Q: What does ML-r2SCAN with HSE06 band edges give for N on the Te site in Bi<sub>2</sub>Te<sub>3</sub> (P-3m1) (remark: further charges may be stable)?
A: The transition level above valence band (0/-1) is 0.0 eV.

Task: estimate the ML-r2SCAN with HSE06 band edges result for N on the S site in ZnS (P6<sub>3</sub>mc) (remark: further charges may be stable).
Answer: transition level above valence band (0/-1) 0.4 eV

Q: What does ML-HSE06 hybrid DFT give for Al on the Ge site in BeZnGe<sub>2</sub>As<sub>4</sub> (I-4) (remark: further charges may be stable)?
A: The transition level above valence band (0/-1) is 0.0 eV.

Task: estimate the ML-HSE06 hybrid DFT result for Li on Pd's site in Li8LaBi7Pd8Se24 (P-1) (remark: further charges may be stable).
Answer: transition level above valence band (0/-1) 0.1 eV

Q: What does ML-r2SCAN+rVV10 with HSE06 band edges give for Ge on the Bi site in Bi<sub>2</sub>S<sub>3</sub> (C2/m) (remark: further charges may be stable)?
A: The transition level above valence band (0/-1) is 0.8 eV.

Q: What does ML-HSE06 hybrid DFT give for Cl on the S site in ordered Na<sub>1.5</sub>Li<sub>1.5</sub>VS<sub>4</sub> (R-3m) (remark: further charges may be stable)?
A: The transition level above valence band (0/-1) is 2.4 eV.

Q: What does ML-HSE06 hybrid DFT give for Be on the Ga site in ordered Ga<sub>0.5</sub>Al<sub>0.5</sub>Sb (R3m) (remark: further charges may be stable)?
A: The transition level above valence band (0/-1) is 0.0 eV.

Task: estimate the ML-r2SCAN with HSE06 band edges result for Nb on the Zr site in Sr<sub>6</sub>CaZr(BO<sub>3</sub>)<sub>6</sub> (R-3) (remark: further charges may be stable).
Answer: transition level above valence band (0/-1) 4.3 eV

Task: estimate the ML-r2SCAN+rVV10 with HSE06 band edges result for Cr on the Mg site in MgCd<sub>2</sub>Se<sub>2</sub>S (Cmc2<sub>1</sub>) (remark: further charges may be stable).
Answer: transition level above valence band (0/-1) 2.4 eV

Q: What does ML-HSE06 hybrid DFT give for a N interstitial in C<sub>9</sub>H<sub>8</sub>N<sub>2</sub> (Pc) (remark: further charges may be stable)?
A: The transition level above valence band (0/-1) is 2.4 eV.

Task: estimate the ML-HSE06 hybrid DFT result for Li on Zn's site in Ba3ZnZrO6 (R-3c) (remark: further charges may be stable).
Answer: transition level above valence band (0/-1) 0.6 eV

Q: What does ML-HSE06 hybrid DFT give for Si on B's site in CsTaB2O6 (Pmn21) (remark: further charges may be stable)?
A: The transition level above valence band (0/-1) is 3.5 eV.

Task: estimate the ML-r2SCAN with HSE06 band edges result for a vacant Rb site in RbLaGa<sub>4</sub>Se<sub>8</sub> (Fddd) (remark: further charges may be stable).
Answer: transition level above valence band (0/-1) 0.3 eV

Task: estimate the ML-r2SCAN+rVV10 with HSE06 band edges result for O on the Cl site in AcCl<sub>3</sub> (P6<sub>3</sub>/m) (remark: further charges may be stable).
Answer: transition level above valence band (0/-1) 1.8 eV

Task: estimate the ML-DD-RSH-CAM result for O vacancy in Au2O(SO3)2 (Pba2) (remark: further charges may be stable).
Answer: transition level above valence band (0/-1) 3.2 eV

Task: estimate the ML-r2SCAN with HSE06 band edges result for Cu on Cs's site in CuCs3As2Se2 (C2/m) (remark: further charges may be stable).
Answer: transition level above valence band (0/-1) 1.5 eV

Task: estimate the ML-HSE06 hybrid DFT result for B on Si's site in SiC (P63mc) (remark: further charges may be stable).
Answer: transition level above valence band (0/-1) 0.3 eV

Task: estimate the ML-r2SCAN with HSE06 band edges result for Si on the P site in ZnSnP<sub>14</sub> (Pnma) (remark: further charges may be stable).
Answer: transition level above valence band (0/-1) 0.6 eV

Task: estimate the ML-r2SCAN with HSE06 band edges result for Se on the O site in SiO<sub>2</sub> (I-42d) (remark: further charges may be stable).
Answer: transition level above valence band (0/-1) 7.1 eV

Task: estimate the ML-r2SCAN with HSE06 band edges result for Li on the Cd site in ordered CdSiAs<sub>0.5</sub>P<sub>1.5</sub> (C2) (remark: further charges may be stable).
Answer: transition level above valence band (0/-1) 0.0 eV

Task: estimate the ML-HSE06 hybrid DFT result for antisite Rh on the F sublattice in Sr<sub>7</sub>RhRu<sub>8</sub>F<sub>48</sub> (P1) (remark: further charges may be stable).
Answer: transition level above valence band (0/-1) 2.2 eV

Task: estimate the ML-r2SCAN with HSE06 band edges result for H on Na's site in K2Na2ZnAs2 (R-3m) (remark: further charges may be stable).
Answer: transition level above valence band (0/-1) 1.1 eV

Task: estimate the ML-r2SCAN with HSE06 band edges result for N on the O site in Au<sub>2</sub>Si<sub>2</sub>O<sub>7</sub> (P-1) (remark: further charges may be stable).
Answer: transition level above valence band (0/-1) 2.5 eV

Q: What does ML-r2SCAN+rVV10 with HSE06 band edges give for a vacant Cs site in CsErMgTe<sub>3</sub> (P-4n2) (remark: further charges may be stable; 4f levels left out)?
A: The transition level above valence band (0/-1) is 0.2 eV.